The numbers that follow are not calculations or measurements: all are machine-learned estimates of what the specified method would give. Some random noise has been added.

We report the ML-estimated HSE06 association energy (> 0 is attractive) for neutral pair from neutral constituents for Nb on N's site next to interstitial Zn in Si2N2O (Cmc21) as 0.9 eV.
Within ML-estimated HSE06, the association energy (neutral defects, > 0 is attractive) for a Cu$_{\mathrm{Ge}}$-Re$_{\mathrm{Ge}}$ pair in diamond-cubic germanium (Fd$\bar{3}$m, no. 227) comes to 0.2 eV.
When the complex formed by N on a lattice site and a Cu interstitial (N_Si–Cu_i) in diamond cubic Si (Fd-3m) is treated with ML-estimated HSE06, the pairing energy (neutral pair from neutral constituents, positive means attraction) is 0.85 eV.
For B at the In position paired with F at the O position in cubic indium sesquioxide, the binding energy (positive if they attract) (between neutral defects) at the ML-estimated HSE06 level of theory is 1.2 eV.
As for one S atom in an interstitial position added to a vacancy whose nearest neighbours include four As in diamond cubic Si (Fd-3m), the incremental binding energy (separate cluster and interstitial minus the combined complex, all neutral) with ML-estimated HSE06 comes out at 0.8 eV.
The ML-estimated HSE06 number for the binding energy (positive if they attract) (between neutral defects) of a complex of a Cl-for-N substitution and a Cr-for-B substitution (ClN–CrB) in zinc-blende boron nitride is 0.5 eV.
For the segregation energy (dopant energy at the best interface site minus that inside the semiconductor) for an interstitial Ni atom at the boundary between SiGe(001) and a film of Bi (remark: an idealized interface), the ML-estimated r²SCAN value is -0.3 eV.
Note that the ML-estimated HSE06 association energy for neutral defects (positive if bound) for a defect pair of a Br atom occupying a S lattice site and a Mo interstitial defect in 2H-WS2 is 0.5 eV.
Note on the ($\mathrm{W_{i}}$–$\mathrm{Zn_{Ge}}$) defect complex in zinc-blende Si$_{0.5}$Ge$_{0.5}$ (ordered alloy): binding energy (neutral defects, > 0 is attractive) with ML-estimated HSE06 is about 1.87 eV.
For the complex formed when an extra Fe atom between lattice sites joins the dopant-decorated vacancy Bi4V in silicon, the capture energy (drop in energy on adding one neutral interstitial to the neutral cluster) at the ML-estimated HSE06 level of theory is 0.95 eV.
We report the ML-estimated r²SCAN interfacial work of separation for an interface holding C at 0.57 monolayer coverage between Ca(111) and Ti-terminated Ti2AlC(0001) (211 MAX structure) (remark: not checked against measurements) as about 2.4 J m⁻².
Checked the ML-estimated r²SCAN segregation energy per dopant atom for one Bi atom in place of a host Si atom at the SiGe3(001) face beneath a layer of amorphous Y0.8Ta0.2O1.7 (remark: an idealized interface; a learned potential made the glass) and got -0.7 eV.
